According to ML-r²SCAN+U, BiNi2TaRe2O14 (space group P3) has an estimated E_g of 1.97 eV. At the ML-r2SCAN level, Ir3Te2Se4 (space group C2/m) shows a bulk modulus of 110 GPa. At the ML-r²SCAN+rVV10 with HSE06 band edges level, the VS2/ML SnSe junction (remark: this method failed a lab check) shows a Schottky barrier to the conduction band of 1.51 eV. According to ML-r²SCAN+rVV10, CsNaZnS2 (space group C2/c, monoclinic) has an electron band mass of 0.29 m₀.